Estimates for ideal, clean interfaces

formula	functional	work of separation [J/m²]
P63/mmc Tc(10-10) on Pm-3m Sr3SnO(100)	ML-estimated r2SCAN+rVV10	2.12